SrCl2·6H2O in P321, #150 was studied in ML-HSE06 hybrid DFT, where its ε_inf equals 2.34. Within ML-r2SCAN meta-GGA, GaIr2O6 in P-421m, #113 is found to have a G of 107 GPa. Within ML-r2SCAN+rVV10, amorphous Ta87Hf13 oxynitride with 16% N (remark: a learned potential made the glass) is found to have a mass density of 8.31 g cm⁻³. Sc2S5 in Immm (temperature: 300) was studied in ML-r2SCAN meta-GGA, where its r2SCAN-BTE orientationally averaged lattice thermal conductivity at 300 K in the isotopically pure limit equals 5.5 W m-1 K-1.